1. IrAu2 (Fm-3m): ML-r2SCAN plasma frequency 6.37 eV
2. GaFeAg2 (P-6m2): ML-r2SCAN plasma frequency 4.77 eV
3. Al5Ni2Sc (I4/mmm, tetragonal): ML-r2SCAN plasma frequency 4.55 eV
4. La2AlSiC (P-31m): ML-r2SCAN plasma frequency 3.03 eV